ML estimates for real and hypothetical materials

| compound | space group | case | method | remark | result |
|---|---|---|---|---|---|
| tetragonal Cu3Mn | P4/mmm | - | ML-r²SCAN | - | intrinsic resistivity at 300 K 8 μΩ·cm |
| P42/mnm SnO2(110) on Pnma LaBO3(100) | - | - | ML-r2SCAN+rVV10 | this method failed a lab check | work of separation W_sep 1.7 J m-2 |
| Sr8TaV3N12 | R3m | Si on V's site | ML-r2SCAN with HSE06 band edges | further charges may be stable | (0/+) level relative to the valence band maximum 0.2 eV |
| cubic V2IrO7 | Pa-3 | - | ML-r2SCAN+rVV10 | - | modulus of rigidity 30 GPa |
| orthorhombic ScBeKS3 | Cmcm | - | ML-rev-vdW-DF2 | - | heat of formation -1.6 eV per atom |
| P4/mmm MnIr(112) on Fm-3m MgO(100) | - | - | ML-r2SCAN+rVV10 with HSE06 band edges | this method failed a lab check | electron barrier height 3.1 eV |
| monoclinic HfCuCsSe3 | P2_1/m | - | ML-r²SCAN | - | modulus of rigidity 19 GPa |
| orthorhombic PtBiSn2TaY | Pmn2_1 | - | ML-r2SCAN+rVV10 | without LO-TO splitting | top zone-centre optical mode 209 cm-1 |
| Ag(111) on SrO-ended SrTiO3(001) (cubic perovskite structure) | - | - | ML-r2SCAN+rVV10 with HSE06 band edges | - | electron barrier height 1.6 eV |
| a-(SiO2)0.415(CaO)0.34(SrO)0.181(Al2O3)0.064 | - | - | ML-r2SCAN with HSE06's shift | a learned potential made the glass; this method failed a lab check | predicted Tauc gap 6.0 eV |
| KPaOS2 | Cmcm | - | ML-HSE06 | - | predicted band gap Eg 2.7 eV |
| rhombohedral MoLu6O12 | R-3 | (0001) surface plane | ML-r²SCAN | - | ionisation energy 6.1 eV |